# Properties predicted by machine learning for materials that may not exist

With ML-r2SCAN, we obtain for monoclinic VAl4 in #12 a heat of formation of -0.18 eV/atom.

With ML-r2SCAN+rVV10 with HSE06 band edges, we obtain for Cu3Au(111) on MgAl2O4(001) (spinel structure) a φBn of 3.50 eV.

Calculations on cubic Sr3GeO5 in #215 with ML-r2SCAN yield an electron effective mass of 0.42 mₑ.

Calculations on the Mg0.375Zn0.625Te/Ga0.25Al0.75Sb heterojunction, coherently strained to (001)-oriented GaSb with ML-HSE06 with spin–orbit coupling (remark: this method failed a lab check) yield a valence band lineup (Zn0.625Mg0.375Te measured from Al0.75Ga0.25Sb) of -0.75 eV.

With ML-HSE06 with spin–orbit coupling, we obtain for the In0.125Ga0.875As0.6875P0.3125/AlP heterojunction, coherently strained to (110)-oriented Ge (remark: this method failed a lab check) a valence band lineup (In0.125Ga0.875As0.6875P0.3125 measured from AlP) of 0.83 eV.

Calculations on the ZnTe/AlP0.75As0.25 heterojunction, coherently strained to (110)-oriented GaAs with ML-HSE06 with spin–orbit coupling (remark: this method failed a lab check) yield a valence band lineup (ZnTe measured from AlAs0.25P0.75) of 1.07 eV.

Calculations on Lu0.74Nb0.14Ta0.12O1.76 glass with ML-r2SCAN with HSE06's shift (remark: a learned potential made the glass; this method failed a lab check) yield an estimated Tauc band gap of 4.54 eV.

With ML-r2SCAN, we obtain for Na2BaO in P4/nmm an ωp of 3.28 eV.